Throughout this document, values are a machine-learned model's estimates of what the named functional would produce, not calculations or measurements. Some random noise has been added.

System: interstitial B next to interstitial S in zinc-blende CdTe (F-43m); functional: ML-hybrid DFT (HSE06); E$_b$ (positive means attraction) for neutral pair from neutral constituents: 3.28 eV.
Applied to the complex formed when the Ni_i defect joins a cluster of three C substituted next to a vacancy in diamond-cubic Ge (Fd-3m), ML-hybrid DFT (HSE06) gives the neutral-interstitial binding energy as about 2.8 eV.
Turning to a single Ta adatom with the Ta adatom as its nearest neighbour in monolayer MoSe2, the ML-hybrid DFT (HSE06) neutral-state binding energy amounts to 2.48 eV.
ML-hybrid DFT (HSE06) predicts the binding energy Eb (energy cost of separating the pair) for neutral defects for the complex formed by an arsenic atom occupying a zinc lattice site and zirconium in an interstitial position in zinc(II) selenide to be about 2.4 eV.
The entry for RuAl(110) in contact with ScB2(10-11) (aluminium diboride structure) across an interface containing S at 0.21 monolayer coverage (remark: this method has passed no lab check, and failed one on pairs that react) records the ML-r2SCAN+rVV10 interfacial work of separation (both surfaces relaxed, impurity retained by the one that binds it more strongly) as 1.36 J m-2.
Property: E$_{b}$ (neutral pair from neutral constituents, energy released on pairing); system: Si on Ge's site next to interstitial Zn in diamond-cubic Ge (Fd-3m); ML-hybrid DFT (HSE06) value: 0.3 eV.
Next is a Co–Hf defect pair (CoGe–HfGe) in α-germanium, where ML-hybrid DFT (HSE06) puts the binding energy Eb (neutral defects, positive = bound) at 1.2 eV.
In the ML-r2SCAN+rVV10 description of the interface between TiN(001) and WB(112) (α-MoB structure) containing an amount of Mn equivalent to 0.44 ML (remark: this method has passed no lab check, and failed one on pairs that react), the work of separation (relaxed, with the impurity staying on whichever surface gives the lower energy) is 3.68 J m-2.
Question: For the vacancy-dopant cluster P2V in Ge with the O_i defect attached, what is the sequential binding energy (energy with which the preformed neutral cluster holds one further neutral interstitial) in ML-hybrid DFT (HSE06)? Answer: 2.06 eV.
For the association energy (neutral defects, energy cost of separating the pair) of Na on Si's site next to interstitial Fe in diamond cubic Si (Fd-3m), ML-hybrid DFT (HSE06) yields 2.4 eV.
The bulk-to-interface transfer energy (dopant energy at the best interface site minus that in the semiconductor) obtained with ML-DFT (r2SCAN) for the Co_i defect in the interfacial region of Pd3Pb/SiGe(001) (remark: an idealized interface) is about -1.7 eV.
Turning to Ag(001) on PtCoO2(01-12) (delafossite structure) with 3.5 atoms/nm² of C trapped beneath the film (remark: not checked against measurements), the ML-DFT (r2SCAN) work of separation amounts to 1.5 J m-2.
The ML-DFT (r2SCAN) number for the interfacial work of separation of the Ni(111)/RuO2(110) (rutile structure) stack with 1.3e15 S atoms per square centimetre between the layers (remark: not checked against measurements) is 0.0 J m-2.
[ML-hybrid DFT (HSE06)] The binding energy (positive if they attract) (between neutral defects) for a vacancy of O next to Fe on Si's site in α-quartz SiO2 (P3221) is about 3.2 eV.
Here the relaxed separation work (lower of the values for leaving the impurity on the film or on the substrate) for the interface between Cu(001) and CoSi(110) (FeSi structure) containing 3.7 O atoms per square nanometre (remark: not checked against measurements) is given by ML-DFT (r2SCAN) as 1.3 J m-2.
What does ML-hybrid DFT (HSE06) give for the interstitial trapping energy (energy before capture minus energy after, neutral charge states throughout) of a complex of one vacancy and four Sn on adjoining lattice sites in diamond-cubic Ge (Fd-3m) after capturing an interstitial Li atom? about 1.03 eV.
If ML-DFT (r2SCAN) is used for one vanadium atom in an interstitial position at the interface of AuAl2 on Si(001) (remark: an idealized interface), the resulting solute segregation energy (energy with the dopant at its preferred interface site less that with it in the semiconductor) is about -1.9 eV.
For an extra Al atom between lattice sites at the V3Si (A15)/Ge(001) interface (remark: an idealized interface), ML-DFT (r2SCAN) gives the interface segregation energy as -2.8 eV.
